Machine-learning estimates for possibly hypothetical materials (not simulated directly):

The (201) facet of Ni₃N₂ (Pnma, #62) was studied in ML-RPBE, where its adsorption energy of C by RPBE equals 2.57 eV.
Within ML-RPBE, the (0001) surface of Co5Zn (P-62m) is found to have an adsorption energy of H by RPBE of -0.44 eV.